# ML estimates for materials that may not exist

ML-HSE06 run on Cs2Nb3O6 (C2/m) finished: estimated energy band gap = 0.0 eV